# Surrogate-model predictions for real and hypothetical materials (not first-principles results)

Tl2NaRh3F12 [R-3m] by ML-r2SCAN -> atomic volume 15.7 Å³/atom